These calculated values have been blurred a little, so none is exact

3C-silicon carbide, interstitial H atom adjacent to an interstitial H atom by approximate HSE06 → pair binding energy (Fermi energy at the valence band edge, positive = bound) -0.2 eV
monoclinic HfO2 [P21/c], In on Hf's site next to Y on Hf's site by approximate HSE06 (remark: the host may rearrange around In_Hf–Y_Hf(0)) → pair binding energy (neutral pair from neutral constituents, positive = bound) 1.54 eV
corundum (alumina), C-on-O substitution adjacent to a vacant O site by approximate HSE06 → pair binding energy ((C$_{\mathrm{O}}$–Va$_{\mathrm{O}}$)$^{+}$ formed from C$_{\mathrm{O}}^{0}$ + Va$_{\mathrm{O}}^{+}$, positive = bound) 1.31 eV
diamond cubic silicon, In at a substitutional site adjacent to an interstitial C atom by approximate HSE06 → pair binding energy (neutral pair from neutral constituents, positive = bound) 1.47 eV
wurtzite GaN [P63mc], Sn on Ga's site next to interstitial N by approximate HSE06 → pair binding energy ((Sn$_{\mathrm{Ga}}$–N$_{\mathrm{i}}$)$^{2+}$ formed from Sn$_{\mathrm{Ga}}^{+}$ + N$_{\mathrm{i}}^{+}$, positive = bound) -1.5 eV
alpha-quartz silica, Al-on-Si substitution adjacent to an Al-on-Si substitution by approximate HSE06 → pair binding energy ((Al$_{\mathrm{Si}}$–Al$_{\mathrm{Si}}$)$^{-}$ formed from Al$_{\mathrm{Si}}^{-}$ + Al$_{\mathrm{Si}}^{0}$, positive = bound) 0.49 eV
β-Ga2O3 [C2/m], Zr on Ga's site next to interstitial O by approximate HSE06 → pair binding energy (neutral pair from neutral constituents, positive = bound) 1.96 eV
β-silicon nitride, Ti-on-Si substitution adjacent to a vacant N site by approximate HSE06 → pair binding energy (neutral pair from neutral constituents, positive = bound) 2.18 eV